Surrogate-model predictions

We ran surrogate r²SCAN on In migration by the vacancy mechanism in SiC (F-43m) (3C, on Si's site, paired with a vacancy of Si, charge -1) and found that its migration barrier is 4.79 eV.